Task: estimate the ML-r2SCAN+rVV10 result for C2H8NCl [#11].
Answer: estimated minimum direct band gap 6.2 eV